| Formula | Method | Energy per unit area to separate the interface into unrelaxed slabs [J/m^2] |
|---|---|---|
| Pb(110)/GeS monolayer | ML-r²SCAN+rVV10 | 0.48 |
| Mo(110)/GaSe monolayer | ML-r²SCAN+rVV10 | 1.36 |
| ZrTe2/PdSe2 monolayer | ML-r²SCAN+rVV10 | 0.26 |
| monolayer ZrS3 on Zn(10-10) | ML-r²SCAN+rVV10 | 0.38 |
| monolayer α-In2Se3 (octahedral In down) on Ru(11-20) | ML-r²SCAN+rVV10 | 4.66 |
| IrTe2/ZrNCl monolayer | ML-r²SCAN+rVV10 | 0.22 |
| monolayer SnSe2 on Cu(110) | ML-r²SCAN+rVV10 | 3.69 |
| monolayer WSi2N4 on TiC(100) | ML-r²SCAN+rVV10 | 0.40 |
| NbN(100)/phosphorene monolayer | ML-r²SCAN+rVV10 | 1.57 |
| Mg(10-10)/PdS2 monolayer | ML-r²SCAN+rVV10 | 1.87 |
| In(101)/SnS2 monolayer | ML-r²SCAN+rVV10 | 0.61 |
| PdTe2/Bi2Te3 monolayer | ML-r²SCAN+rVV10 | 0.30 |
| AuIn2(111)/HfSe2 monolayer | ML-r²SCAN+rVV10 | 0.48 |
| Ni(111)/HfSe2 monolayer | ML-r²SCAN+rVV10 | 1.13 |
| monolayer GeSe on HfSiS | ML-r²SCAN+rVV10 | 0.36 |
| AuIn2(111)/TiS3 monolayer | ML-r²SCAN+rVV10 | 0.55 |
| Td-WTe2/Sb2Te3 monolayer | ML-r²SCAN+rVV10 | 0.26 |
| NbSe2/h-BN monolayer | ML-r²SCAN+rVV10 | 0.27 |
| NbS2/MoSe2 monolayer | ML-r²SCAN+rVV10 | 0.36 |
| Ca2N/α-In2Se3 monolayer (tetrahedral In down) | ML-r²SCAN+rVV10 | 3.06 |
| monolayer WSi2N4 on graphite | ML-r²SCAN+rVV10 | 0.35 |
| Co(0001)/PtS2 monolayer | ML-r²SCAN+rVV10 | 1.61 |
| Mg(10-10)/WSSe monolayer (Se side down) | ML-r²SCAN+rVV10 | 0.43 |
| Al(100)/BiOBr monolayer | ML-r²SCAN+rVV10 | 0.26 |
| Ru(0001)/antimonene monolayer | ML-r²SCAN+rVV10 | 1.94 |
| ZrN(100)/MoSe2 monolayer | ML-r²SCAN+rVV10 | 1.13 |
| TiS2/SnSe2 monolayer | ML-r²SCAN+rVV10 | 0.24 |
| MoSi2(110)/ZrSe3 monolayer | ML-r²SCAN+rVV10 | 1.48 |
| Cu(110)/GeSe monolayer | ML-r²SCAN+rVV10 | 1.83 |
| Zr(0001)/α-In2Se3 monolayer (octahedral In down) | ML-r²SCAN+rVV10 | 6.28 |
| Cd(0001)/BiOCl monolayer | ML-r²SCAN+rVV10 | 0.31 |
| ZrN(100)/phosphorene monolayer | ML-r²SCAN+rVV10 | 1.40 |